Machine-learning estimates for real and hypothetical materials.

At the ML-r²SCAN level, TiVIrGa (Cm) shows a wavelength (dip in reflectance) of 481 nm.
According to ML-r²SCAN, cubic CuZrTa4 (F-43m) has a wavelength (dip in reflectance) of 522 nm.
According to ML-r²SCAN, tetragonal BaAuFe6 (P4/mmm) has a wavelength (dip in reflectance) of 467 nm.
At the ML-r²SCAN level, tetragonal ScSr2PdN (P4/mmm) shows a wavelength (dip in reflectance) of 569 nm.
At the ML-r2SCAN+rVV10 level, PuTe2 (R-3m) shows a wavelength (dip in reflectance) of 482 nm.
At the ML-r²SCAN level, Hf2Nb16Ga3Ni3 (P-1) shows a wavelength (dip in reflectance) of 435 nm.
At the ML-r²SCAN level, hexagonal LaPtIn (P-62m) shows a wavelength (dip in reflectance) of 432 nm.
At the ML-r2SCAN+rVV10 level, rhombohedral Sr6SeN2 (R-3) shows a wavelength (dip in reflectance) of 514 nm.
According to ML-r²SCAN, orthorhombic BaMgZn6Ga4Rh3 (Pmmn) has a wavelength (dip in reflectance) of 497 nm.
At the ML-r²SCAN level, tetragonal LiLa4Zn2Ir4 (P42/mmc) shows a wavelength (dip in reflectance) of 506 nm.
According to ML-r²SCAN, Cu2Zr (C2/m) has a wavelength (dip in reflectance) of 456 nm.
At the ML-r2SCAN+rVV10 level, monoclinic LaW2As5 (Pm) shows a wavelength (dip in reflectance) of 549 nm.
According to ML-r²SCAN, Y4Sc7Al2Ga3Pt4 (Cmmm) has a wavelength (dip in reflectance) of 440 nm.
According to ML-r2SCAN+rVV10, CaLaTeSe (R3m) has a wavelength (dip in reflectance) of 628 nm.
At the ML-r²SCAN level, rhombohedral Cs2Na(HfO3)2 (R-3m) shows a wavelength (dip in reflectance) of 615 nm.
According to ML-r²SCAN, monoclinic Mg6Al8CoNi (C2/m) has a wavelength (dip in reflectance) of 540 nm.
At the ML-r²SCAN level, ZnGa4Al7 (I4/m) shows a wavelength (dip in reflectance) of 653 nm.
According to ML-r²SCAN, Ti4Ga3N4 (Amm2) has a wavelength (dip in reflectance) of 553 nm.
According to ML-r²SCAN, Al3Ir3PdRh9 (Pm) has a wavelength (dip in reflectance) of 519 nm.
According to ML-r²SCAN, monoclinic Sr3AlZn3 (C2/m) has a wavelength (dip in reflectance) of 458 nm.
At the ML-r²SCAN level, cubic Ni7Pt (Fm-3m) shows a wavelength (dip in reflectance) of 527 nm.
According to ML-r²SCAN, monoclinic In2Pd3Ni4 (C2/m) has a wavelength (dip in reflectance) of 475 nm.
At the ML-r²SCAN level, Ca2RhIr3Si4 (P-4m2) shows a wavelength (dip in reflectance) of 502 nm.
At the ML-r²SCAN level, rhombohedral Al6Ga6Ir2Ru (R-3m) shows a wavelength (dip in reflectance) of 513 nm.
According to ML-r²SCAN, Pr4Zn3Mg5 (P-6m2) has a wavelength (dip in reflectance) of 528 nm.
According to ML-r²SCAN, tetragonal YTi2CoIr (I4mm) has a wavelength (dip in reflectance) of 479 nm.
According to ML-r²SCAN, rhombohedral Yb2Zn17 (R-3m) has a wavelength (dip in reflectance) of 629 nm.
At the ML-r²SCAN level, tetragonal In2Sn (P-4n2) shows a wavelength (dip in reflectance) of 559 nm.
At the ML-r2SCAN+rVV10 level, orthorhombic Y3Cu2Bi5Au5 (Cmmm) shows a wavelength (dip in reflectance) of 531 nm.
At the ML-r²SCAN level, Y7Ir3N2 (Imm2) shows a wavelength (dip in reflectance) of 494 nm.
According to ML-r²SCAN, orthorhombic Tm3AlIn4Ge4 (Fmm2) has a wavelength (dip in reflectance) of 497 nm.
At the ML-r²SCAN level, La3Y19Pt3 (R-3m) shows a wavelength (dip in reflectance) of 568 nm.